According to ML-r²SCAN+rVV10 with HSE06 band edges, C2/m SrBi2O4(100) on Pnma LaYO3(001), fit 4 has a valence offset (film less substrate) of 0.08 eV. At the ML-hybrid DFT (HSE06) level, the (211̄) face of KO in #14 (from the bulk band edges) shows an ionization energy of 2.99 eV.